# A fitted model's guesses for real and hypothetical materials (not first-principles results)

1. NaAl3 [P63/mmc]: ML-r²SCAN ΔH$_{f}$ 0.06 eV per atom
2. Al16Co3Ni4Ag [P63/mmc]: ML-r²SCAN ΔH$_{f}$ -0.39 eV per atom